Machine-learning estimates, not calculations

According to ML-estimated r2SCAN+rVV10, Fm3̄m AcH₂ (110)/P3̄m1 Zr₅Te₆ (112̄0) has a work of interfacial separation of 1.3 J/m2.
At the ML-estimated r2SCAN+rVV10 level, P63/mmc Na3Sb(10-10) on Pnma YAlO3(110) shows a work of interfacial separation of 1.1 J/m2.
According to ML-estimated r2SCAN+rVV10, Pm-3m ScPd3(110) on F-43m VFeSb(110) (remark: this method failed a lab check: work of separation) has a work of interfacial separation of 3.4 J/m2.
According to ML-estimated r2SCAN+rVV10, P2₁/m Pt₆Si₅ (001)/I4/m CsAgO (101) (remark: this method failed a lab check: work of separation) has a work of interfacial separation of 0.6 J/m2.
At the ML-estimated r2SCAN+rVV10 level, P63/mmc CrSb(0001) on Im-3m Ta(110) shows a work of interfacial separation of 3.3 J/m2.
At the ML-estimated r2SCAN+rVV10 level, Pt (001)/ZrSi₂ (001) (remark: this method has passed no lab check, and failed one on pairs that react) shows a work of separation (WoS) of 4.9 J/m2.
According to ML-estimated r2SCAN+rVV10, P6̄2m TaN (112̄0)/R3̄m PdCoO₂ (011̄2) has a work of interfacial separation of 2.4 J/m2.
At the ML-estimated r2SCAN+rVV10 level, Os (0001)/HfGeO₄ (001) (remark: this method failed a lab check: a work of adhesion's change between two substrates) shows a work of separation (WoS) of 1.7 J/m2.
According to ML-estimated r2SCAN+rVV10, Co(0001) on ZnO(10−10) (wurtzite structure) (remark: this method failed a lab check: a work of adhesion's change between two substrates) has a work of separation (WoS) of 1.8 J/m2.
According to ML-estimated r2SCAN+rVV10, Pt₃Sn (111)/B-ended VB₂ (0001) (remark: this method has passed no lab check, and failed one on pairs that react) has a work of separation (WoS) of 2.9 J/m2.
At the ML-estimated r2SCAN+rVV10 level, P63/mmc Dy(10-10) on Pnma Ir2Si(001) shows a work of interfacial separation of 4.5 J/m2.
According to ML-estimated r2SCAN+rVV10, Cmcm HfGe₂ (010)/Im3̄m Nb (110) has a work of interfacial separation of 4.3 J/m2.
At the ML-estimated r2SCAN+rVV10 level, Fm3̄m Pt (110)/I4₁/a SrWO₄ (001) (remark: this method failed a lab check: work of separation) shows a work of interfacial separation of 1 J/m2.
According to ML-estimated r2SCAN+rVV10, I4̄2d ZnGeAs₂ (110)/Fm3̄m RbCl (110) has a work of interfacial separation of 0.3 J/m2.
According to ML-estimated r2SCAN+rVV10, Fd3̄m HfMo₂ (111)/P4/nmm SnO (001) (remark: this method failed a lab check: work of separation) has a work of interfacial separation of 2 J/m2.
According to ML-estimated r2SCAN+rVV10, Fd3̄m LaRh₂ (111)/C2/m Nb₂Se (100) has a work of interfacial separation of 2.1 J/m2.
At the ML-estimated r2SCAN+rVV10 level, P6₂22 NbGe₂ (101̄0)/Pm3̄m Pd₃Sn (110) shows a work of interfacial separation of 3.6 J/m2.
At the ML-estimated r2SCAN+rVV10 level, Fm3̄m Pd (100)/I4/mcm Hf₂Ge (211) shows a work of interfacial separation of 4.8 J/m2.
According to ML-estimated r2SCAN+rVV10, Pm3̄m ZrRh₃ (100)/F4̄3m HfPdSn (100) (remark: this method failed a lab check: work of separation) has a work of interfacial separation of 3.9 J/m2.
According to ML-estimated r2SCAN+rVV10, V (110)/MoC (101̄0) (remark: this method has passed no lab check, and failed one on pairs that react) has a work of separation (WoS) of 6.8 J/m2.
At the ML-estimated r2SCAN+rVV10 level, P4/nmm ZrSiSe(001) on P42/mnm MoO2(100) shows a work of interfacial separation of 0.3 J/m2.
According to ML-estimated r2SCAN+rVV10, Fm3̄m TaC (100)/R3̄m Bi₂Te₂Se (0001) (remark: this method failed a lab check: work of separation) has a work of interfacial separation of 0.7 J/m2.
At the ML-estimated r2SCAN+rVV10 level, Fm3̄m Ir₂P (110)/Pmmm KAuO₂ (001) (remark: this method failed a lab check: work of separation) shows a work of interfacial separation of 0.4 J/m2.
At the ML-estimated r2SCAN+rVV10 level, I4/mcm Ta₅Si₃ (110)/R3̄m MgAl₂Se₄ (0001) (remark: this method failed a lab check: work of separation) shows a work of interfacial separation of 0.8 J/m2.